Machine-learning estimates, not calculations

monoclinic HfO2 [P21/c], 1NN complex of the Si_O substitutional defect with N at an interstitial site
functional: surrogate HSE06
binding energy of the pair in charge state -3: 0.89 eV

β-Ga2O3, Mg substituting for Ga next to B occupying one Ga site
functional: surrogate HSE06
pair binding energy for a Fermi level at mid-gap: 0.16 eV

Si-I, F_i interstitial beside a Se atom occupying a Si site
functional: surrogate HSE06
binding energy (positive if they attract) (Se_Si(+1) + F_i(-1) → Se_Si–F_i(0)): 1.09 eV

diamond, first-neighbour pair formed by Na at an interstitial site and F occupying one C site
functional: ML-predicted HSE06
stabilization energy of the pair in F_C(0) + Na_i(+1) → F_C–Na_i(+1): 1.97 eV

4H-SiC, nearest-neighbour pair of interstitial O and the Be interstitial
functional: ML-predicted HSE06
binding energy (positive if they attract) (Be_i(+2) + O_i(0) → Be_i–O_i(+2)): 1.47 eV

alpha-Ge, nearest-neighbor pair of an extra, interstitial F atom and an extra, interstitial Cu atom
functional: surrogate HSE06
complex binding energy for total charge 0: 0.46 eV

α-Al2O3, first-neighbour pair formed by S occupying one O site and substitutional Sr on the Al site
functional: ML-HSE06
pair binding energy at total charge +3: 3.33 eV

wurtzite GaN, Ge on Ga's site next to interstitial O
functional: ML-predicted HSE06
binding energy when E_F lies at mid-gap: 0.06 eV

cubic Sc2O3, H at an interstitial site next to an interstitial Co atom
functional: ML-HSE06
binding energy, neutral complex from neutral partners: 3.22 eV

molybdenite (MoS2) [P63/mmc], complex of a vacancy on the S sublattice and substitutional Sb on the Mo site at nearest-neighbour separation
functional: ML-predicted HSE06
binding energy in the neutral charge state: 0.39 eV

hexagonal La2O3, Sr_La-K_i pair
functional: surrogate HSE06
defect-pair binding energy for Sr_La(0) + K_i(+1) → Sr_La–K_i(+1): 0.33 eV

monoclinic ZrO2 [P21/c], Ta on Zr's site next to Te on O's site
functional: ML-estimated HSE06
neutral complex dissociation energy: 0.46 eV

zinc-blende InP [F-43m], Ga_In-N_i pair
functional: ML-estimated HSE06
binding energy (positive if they attract) (Ga_In(0) + N_i(0) → Ga_In–N_i(0)): 0.29 eV

bixbyite In2O3, substitutional Ca on the In site immediately neighbouring P substituting for In
functional: ML-predicted HSE06
binding energy (positive if they attract) (Fermi level at the conduction band's bottom): 1.08 eV

zinc-blende SiGe [F-43m], complex of Sb on the Ge site and an extra, interstitial H atom, an ordered alloy
functional: ML-HSE06
neutral binding energy: 1.53 eV

zinc-blende GaAs [F-43m], substitutional Br on the As site paired with F substituting for As at nearest-neighbour distance
functional: surrogate HSE06
binding energy of the neutral pair: 1.31 eV